Approximate values from a learned model for real and hypothetical materials:

Ga in Rh at 400 K was studied in ML-r²SCAN, where its free energy of segregation to grain boundaries equals -0.34 eV.